None of the values below was calculated or measured; each is a machine-learned estimate of what the named method would yield. Some random noise has been added.

For a single bismuth atom replacing Si at the buried interface of CoSi (FeSi type)-covered Si(111) (remark: an idealized interface), the interfacial dopant segregation energy at the estimated DFT-r2SCAN level of theory is -1.2 eV.
Checked the estimated DFT-r2SCAN interfacial work of separation (both surfaces relaxed, impurity retained by the one that binds it more strongly) for an interface holding an amount of boron equivalent to 1/3 ML between Pt(111) and LiCl(110) (remark: not checked against measurements) and got 0.4 J/m².
Property: interstitial detachment energy (cost of moving the added interstitial far from the cluster, all species neutral); system: the defect in diamond cubic Si (#227) made by adding a single niobium interstitial to a complex of one vacancy and three Be on adjoining lattice sites; estimated DFT-HSE06 value: 2.35 eV.
Applied to an interstitial silver atom at the junction of TaSn₂ and SiGe(001) (remark: an idealized interface), estimated DFT-r2SCAN gives the interface segregation energy as about -2.2 eV.
The value we adopt for the estimated DFT-HSE06 binding energy (positive if they attract) (between neutral defects) of Ca on Si's site next to S on Si's site in zinc-blende SiGe (F-43m, an ordered alloy) is 1.7 eV.
The estimated DFT-HSE06 number for the binding energy (positive if they attract) (between neutral defects) of interstitial manganese neighboring a substitutional platinum impurity in diamond cubic Si is 1.9 eV.
The predicted interfacial segregation energy (energy at the preferred interface site, taking the semiconductor interior as zero) for NiSi on Ge(111) with substitutional nitrogen on the Ge site at the interface (remark: an idealized interface), using estimated DFT-r2SCAN, is -1.85 eV.
If you need the best-site segregation energy (interface minus semiconductor interior) for lithium at an interstitial site at the interface of Er₅Si₃ on Si(111) (remark: an idealized interface), estimated DFT-r2SCAN gives about -0.6 eV.
System: interstitial boron at the Si(110) face beneath a layer of Pt₃In (remark: an idealized interface); functional: estimated DFT-r2SCAN; best-site segregation energy: -2.98 eV.
Note that the estimated DFT-HSE06 complex binding energy (neutral pair from neutral constituents, energy cost of separating the pair) for a Ca–O defect pair (Ca_Si–O_i) in diamond cubic elemental silicon is 1.2 eV.
The table lists the estimated DFT-r2SCAN best-site segregation energy (interface minus semiconductor interior) for substitutional gallium at the interface of Ge(110) with an overlayer of Ag (remark: an idealized interface) as -0.2 eV.
This section concerns a vacancy whose nearest neighbours include three S and one Sb in diamond-cubic Ge (Fd-3m, No. 227), whose total complex binding energy (summed formation energies of the neutral constituents minus that of the neutral cluster) in estimated DFT-HSE06 is about 8.0 eV.
For the oxygen interstitial at the interface that Si(110) forms with Ru (remark: an idealized interface), we find the estimated DFT-r2SCAN segregation energy to be -0.7 eV.
Estimated DFT-HSE06 predicts the total binding energy (fully separated minus clustered, neutral charge states throughout) for a cluster of one C and three Si substituted next to a vacancy in diamond-cubic Ge (Fd-3m) to be about -0.3 eV.
Method: estimated DFT-HSE06; property: trap binding energy (last interstitial only, all species neutral, positive if trapped); structure: one copper atom in an interstitial position added to a vacancy whose nearest neighbours include one Ge in diamond cubic Si (Fd-3m); value: 3.9 eV.
